amorphous Ti₀.₀₅Si₀.₉₅ (mass density 2.395 g cm⁻³) was studied in ML-r2SCAN+rVV10 (remark: a learned potential made the glass), where its Young's modulus equals 119 GPa.
amorphous Sn₀.₃₈Zn₀.₃₃Si₀.₂₉O₁.₆₇ was studied in ML-r2SCAN+rVV10 (remark: a learned potential made the glass), where its Young's modulus equals 96 GPa.
amorphous Al72N21H7 at 2.479 g/cm³ was studied in ML-r2SCAN+rVV10 (remark: a learned potential made the glass), where its Young's modulus equals 142 GPa.
amorphous Si₀.₄₈Te₀.₁₆Se₀.₃₆ was studied in ML-r2SCAN+rVV10 (remark: a learned potential made the glass), where its Young's modulus equals 26.9 GPa.
amorphous As24Ge20Te34Se22 was studied in ML-r2SCAN+rVV10 (remark: a learned potential made the glass), where its Young's modulus equals 19.8 GPa.
amorphous gallium strontium tantalum oxynitride (Sr/(Ga+Sr+Ta) = 0.2, Ta/(Ga+Sr+Ta) = 0.2, N/(N+O) = 0.25) was studied in ML-r2SCAN+rVV10 (remark: a learned potential made the glass), where its Young's modulus equals 93 GPa.
Within ML-r2SCAN+rVV10, amorphous In₀.₄₂Si₀.₀₆Se₀.₄₉S₀.₀₃ (remark: a learned potential made the glass) is found to have a Young's modulus of 35.9 GPa.
amorphous Nb46Ta28Ti21Cr5 oxide was studied in ML-r2SCAN+rVV10 (remark: a learned potential made the glass), where its Young's modulus equals 81 GPa.
Within ML-r2SCAN, Pt₀.₈₆Y₀.₀₈B₀.₀₆ glass (remark: a learned potential made the glass; the modulus is about 15% above a fully relaxed glass's) is found to have a Young's modulus of 105 GPa.
Within ML-r2SCAN+rVV10, amorphous Zn44Si42Sr14 oxide (remark: a learned potential made the glass) is found to have a Young's modulus of 71 GPa.
Within ML-r2SCAN+rVV10, amorphous Al73B14Ti7Sr6 oxide (remark: a learned potential made the glass) is found to have a Young's modulus of 126 GPa.
Within ML-r2SCAN+rVV10, amorphous Si–B (47 at.% Si and 53 at.% B, mass density 1.981 g cm⁻³) (remark: a learned potential made the glass) is found to have a Young's modulus of 119 GPa.
Within ML-r2SCAN+rVV10, amorphous Si₀.₅₅B₀.₄₅O₁.₇₈ (remark: a learned potential made the glass) is found to have a Young's modulus of 41.3 GPa.
amorphous B40Si33Zr27 oxide was studied in ML-r2SCAN+rVV10 (remark: a learned potential made the glass), where its Young's modulus equals 60 GPa.
amorphous aluminum zirconium oxynitride (Zr/(Al+Zr) = 0.15, N/(N+O) = 0.25) was studied in ML-r2SCAN+rVV10 (remark: a learned potential made the glass), where its Young's modulus equals 170 GPa.
Within ML-r2SCAN+rVV10, amorphous C-Si-H (39 at.% Si and 6 at.% H, balance C, mass density 2.632 g cm⁻³) (remark: a learned potential made the glass) is found to have a Young's modulus of 259 GPa.